Rough figures, taken from calculations and perturbed at random

According to approximate hybrid DFT (HSE06), a substitutional Ga impurity at the P site in zinc-blende indium(III) phosphide (space group F-43m, cubic) has a charge-state transition level (0/−) referenced to the VBM of 0.47 eV.
According to approximate hybrid DFT (HSE06), a substitutional Si impurity at the Hf site neighboring a substitutional Si impurity at the Hf site in ordered Hf0.5Zr0.5O2 (space group Pc, monoclinic) (long-range-ordered alloy) has an association energy (> 0 is attractive) for (Si_Hf–Si_Hf) (q = 0) formed from Si_Hf (q = 0) + Si_Hf (q = 0) of 0.78 eV.
According to approximate hybrid DFT (HSE06), interstitial Cu neighboring a substitutional Zr impurity at the Si site in alpha-quartz silicon dioxide has a charge-state transition level (2+/+) under the CBM of 6.26 eV.
At the approximate hybrid DFT (HSE06) level, a N vacancy neighboring a substitutional Hf impurity at the Al site in wurtzite aluminium nitride (space group P63mc, hexagonal) shows an association energy (> 0 is attractive) for (Hf_Al–V_N) (q = -2) formed from Hf_Al (q = 0) + V_N (q = -2) of 3.98 eV.
At the approximate hybrid DFT (HSE06) level, an O vacancy neighboring a substitutional Sc impurity at the Hf site in HfO2 (hafnium dioxide) (space group Pca21, orthorhombic) (remark: the host may rearrange around Sc_Hf(+1)) shows an association energy (> 0 is attractive) for Fermi level at the host's own trapped hole's level of -0.09 eV.
According to approximate hybrid DFT (HSE06), a substitutional Ge impurity at the Si site neighboring a substitutional Al impurity at the Si site in beta-trisilicon tetranitride has an association energy (> 0 is attractive) for (Al_Si–Ge_Si) (q = -1) formed from Al_Si (q = -1) + Ge_Si (q = 0) of 0.02 eV.
At the approximate hybrid DFT (HSE06) level, interstitial F neighboring a substitutional La impurity at the Ca site in CaF2 (calcium difluoride) (space group Fm-3m, cubic) shows an association energy (> 0 is attractive) for neutral defects of 7.63 eV.
At the approximate hybrid DFT (HSE06) level, a substitutional Zr impurity at the Y site neighboring a substitutional Hf impurity at the Y site in cubic yttrium(III) oxide (space group Ia-3, cubic) shows an association energy (> 0 is attractive) for neutral defects of 0.92 eV.
According to approximate hybrid DFT (HSE06), a substitutional Si impurity at the Al site neighboring a substitutional Si impurity at the Al site in theta-aluminium oxide has an association energy (> 0 is attractive) for (Si_Al–Si_Al) (q = 0) formed from Si_Al (q = -1) + Si_Al (q = +1) of 1.51 eV.
According to approximate hybrid DFT (HSE06), Al on In's site next to Ga on In's site in bixbyite In2O3 (space group Ia-3) has a charge-state transition level (+/0) referenced to the VBM of 0.14 eV.
At the approximate hybrid DFT (HSE06) level, C on the Si site neighboring a substitutional B impurity at the Si site in 4H-carborundum shows an association energy (> 0 is attractive) for (B_Si–C_Si) (q = -1) formed from B_Si (q = -1) + C_Si (q = 0) of -0.08 eV.
According to approximate hybrid DFT (HSE06), interstitial Be neighboring a substitutional Be impurity at the Ga site in wurtzite gallium(III) nitride (space group P63mc, hexagonal) has an association energy (> 0 is attractive) for EF at the VBM of 1.32 eV.
At the approximate hybrid DFT (HSE06) level, a substitutional Cl impurity at the Te site neighboring a substitutional Cl impurity at the Te site in zinc-blende cadmium(II) telluride shows an association energy (> 0 is attractive) for EF at the VBM of -0.14 eV.
According to approximate hybrid DFT (HSE06), interstitial H neighboring a substitutional Al impurity at the Ti site in rutile titania (space group P42/mnm, tetragonal) (remark: sensitive to the host's soft mode) has a charge-state transition level (+/0) referenced to the VBM of 0.28 eV.
According to approximate hybrid DFT (HSE06), a substitutional In impurity at the Zn site neighboring a substitutional Al impurity at the Zn site in zinc-blende ZnSe (space group F-43m, cubic) has an association energy (> 0 is attractive) for neutral defects of 0.06 eV.
According to approximate hybrid DFT (HSE06), a germanium divacancy in zinc-blende Si0.5Ge0.5 (long-range-ordered alloy) (remark: v_Ge–v_Ge(-1) can rearrange into a lower defect; v_Ge–v_Ge(-2) can rearrange into a lower defect; a lower state of v_Ge–v_Ge(-2) may be missing) has a charge-state transition level (−/2−) referenced to the VBM of 0.89 eV.
At the approximate hybrid DFT (HSE06) level, a substitutional Si impurity at the B site neighboring a substitutional C impurity at the As site in cubic boron monoarsenide shows an association energy (> 0 is attractive) for (C_As–Si_B) (q = 0) formed from C_As (q = -1) + Si_B (q = +1) of 1.63 eV.
At the approximate hybrid DFT (HSE06) level, In on Ga's site next to a vacancy of Ga in zinc-blende GaAs (space group F-43m) (remark: In_Ga–v_Ga can rearrange into a lower defect; v_Ga can rearrange into a lower defect) shows an association energy (> 0 is attractive) for (In_Ga–V_Ga) (q = -1) formed from In_Ga (q = 0) + V_Ga (q = -1) of 0.13 eV.
According to approximate DFT (r2SCAN), N_i diffusion in wurtzite beryllia (triply negative) has a 3D migration energy barrier Em of 2.98 eV.
At the approximate hybrid DFT (HSE06) level, a Zn vacancy neighboring a substitutional Mg impurity at the Zn site in wurtzite zinc(II) oxide (space group P63mc, hexagonal) shows a charge-state transition level (−/2−) referenced to the VBM of 1.24 eV.
According to approximate hybrid DFT (HSE06), interstitial H neighboring a substitutional In impurity at the Ga site in monoclinic gallia has an association energy (> 0 is attractive) for EF at midgap of -0.16 eV.
At the approximate hybrid DFT (HSE06) level, a substitutional Si impurity neighboring a substitutional Ge impurity in C (carbon) (space group Fd-3m, cubic) shows a charge-state transition level (+/0) referenced to the VBM of 0.09 eV.
According to approximate hybrid DFT (HSE06), a substitutional Te impurity neighboring a substitutional B impurity in elemental silicon-I has a charge-state transition level (+/0) referenced to the VBM of 1.43 eV.
According to approximate DFT (r2SCAN), W_i diffusion in diamond-cubic germanium (singly positive, unpaired electrons: 1) (remark: The search reached its limit of time before it had tried every likely hop, so a lower path is likelier than usual; If the spin changes on the way, to 3 unpaired electrons, the barrier in r2SCAN in the smaller cell could be as low as 0.66 eV) has a 3D migration energy barrier Em of 1.12 eV.